an ML model of the study of adsorption in HSE06 (starting from r2SCAN's structures) predicts that the (10-1) surface of Pt3CrTe8 (C2/m) has an adsorption energy of H by HSE06 of 0.2 eV.

ML-RPBE predicts that the (101) surface of CeGe6C2O18 (P42/mnm) has an adsorption energy of N by RPBE of 2.4 eV.

ML-RPBE predicts that a (0001)-oriented surface of rhombohedral Ir5Pt2 (R-3m, #166) has an adsorption energy of N by RPBE of 0.9 eV.

ML-RPBE predicts that a (0 0 1)-oriented surface of tetragonal Sr4Pd4Si (P42/n, #86) has an adsorption energy of C by RPBE of 3.2 eV.

an ML model of the study of adsorption in HSE06+D4 (starting from r2SCAN's structures) gives a (1 0 0)-oriented surface of orthorhombic perovskite strontium zirconate (Pnma, #62) an adsorption energy of F by HSE06+D4 of 0.3 eV.

ML-r²SCAN gives the (010) surface of Cu2NiSn (Pmn21) an adsorption energy of S by r2SCAN of -1.4 eV.

ML-r²SCAN predicts that the (111) surface of UGe3 (Pm-3m) has an adsorption energy of S by r2SCAN of -1.4 eV.

an ML model of the study of adsorption in HSE06+D4 (starting from r2SCAN's structures) predicts that a (01-12)-oriented surface of rhombohedral Ca2Rh2Sn (R-3, #148) has an adsorption energy of N by HSE06+D4 of -0.3 eV.

ML-RPBE predicts that a (01-15)-oriented surface of rhombohedral Zr3Sc2Nb8GaC9 (R-3m, #166) has an adsorption energy of H by RPBE of -1.1 eV.

ML-r²SCAN gives a (1 0 0)-oriented surface of rock salt zirconium monoarsenide an adsorption energy of H by r2SCAN of 0.3 eV.

ML-r²SCAN gives a (0001)-oriented surface of trigonal Th2Cu3Ni4Ge5 (P3m1, #156) an adsorption energy of H by r2SCAN of -0.4 eV.

ML-r²SCAN gives a (1 1 0)-oriented surface of tetragonal NaGa12 (I4/mmm, #139) an adsorption energy of O by r2SCAN of -0.4 eV.

ML-RPBE predicts that the (110) surface of Ba4Bi11Pd3Au3 (P4/mmm) has an adsorption energy of O by RPBE of 0.4 eV.

ML-r²SCAN gives a (2 1 0)-oriented surface of orthorhombic iridium monoboride (Pnma, #62) an adsorption energy of OOH by r2SCAN of 2.8 eV.

an ML model of the study of adsorption in HSE06 (starting from r2SCAN+rVV10's structures) predicts that a (1 0 2)-oriented surface of tetragonal LiMg2AlTe4 (I-42m, #121) has an adsorption energy of S by HSE06 of 0.1 eV.

an ML model of the study of adsorption in HSE06+D4 (starting from r2SCAN+rVV10's structures) predicts that a (1 1 0)-oriented surface of tetragonal Al2SiTe (I-42d, #122) has an adsorption energy of CO by HSE06+D4 of -0.6 eV.

an ML model of the study of adsorption in HSE06 (starting from r2SCAN's structures) predicts that a (0 0 1)-oriented surface of triclinic SrLu6PdCl14 (P-1, #2) has an adsorption energy of OH by HSE06 of -0.8 eV.

ML-BEEF-vdW, on RPBE's structures predicts that the (111) surface of Nb2V3Zn3Pd2 (Cmmm) has an adsorption energy of N by BEEF-vdW of -2.0 eV.

ML-RPBE gives a (0 1 0)-oriented surface of orthorhombic Sr5Al (Cmmm, #65) an adsorption energy of S by RPBE of -3.1 eV.

an ML model of the study of adsorption in HSE06 (starting from r2SCAN+rVV10's structures) predicts that the (10-10) surface of LiTmSn (P63mc) has an adsorption energy of CO by HSE06 of -1.6 eV.

an ML model of the study of adsorption in HSE06 (starting from r2SCAN's structures) predicts that the (010) surface of Mn6Fe3SiB2 (Cmc21) has an adsorption energy of H by HSE06 of -0.6 eV.

ML-RPBE predicts that a (1 1 0)-oriented surface of monoclinic C7H7N5S (C2/c, #15) has an adsorption energy of H by RPBE of 0.7 eV.

ML-r²SCAN predicts that a (3 1 -1)-oriented surface of monoclinic ordered Mg0.8Cd0.2O (C2/m, #12) has an adsorption energy of OOH by r2SCAN of 4.2 eV.

an ML model of the study of adsorption in HSE06+D4 (starting from r2SCAN's structures) gives a (1 1 0)-oriented surface of monoclinic La4AuC (C2/c, #15) an adsorption energy of O by HSE06+D4 of -3.2 eV.

ML-RPBE gives a (11-20)-oriented surface of rhombohedral CdInAsS (R3m, #160) an adsorption energy of CH3 by RPBE of 1.2 eV.

ML-RPBE predicts that a (1 0 2)-oriented surface of orthorhombic HfFeSn15Au18 (Amm2, #38) has an adsorption energy of CO by RPBE of -0.8 eV.

ML-RPBE predicts that a (1 1 1)-oriented surface of cubic OPd6 (Fm-3m, #225) has an adsorption energy of CO by RPBE of -1.7 eV.

an ML model of the study of adsorption in HSE06 (starting from r2SCAN's structures) predicts that a (10-10)-oriented surface of hexagonal TbNi3Mg2 (P6/mmm, #191) has an adsorption energy of N by HSE06 of -1.3 eV.

ML-RPBE gives a (0001)-oriented surface of rhombohedral Co13Cu2P4 (R-3m, #166) an adsorption energy of H by RPBE of -0.4 eV.

ML-RPBE gives the (110) surface of CoGa (Pm-3m) an adsorption energy of OH by RPBE of 0.2 eV.

an ML model of the study of adsorption in HSE06+D4 (starting from r2SCAN's structures) predicts that a (0001)-oriented surface of rhombohedral TlCu2O4 (R-3m, #166) has an adsorption energy of O by HSE06+D4 of 4.0 eV.

ML-r²SCAN predicts that a (1 1 1)-oriented surface of cubic Pt21Al2B6 (Fm-3m, #225) has an adsorption energy of COOH by r2SCAN of -1.4 eV.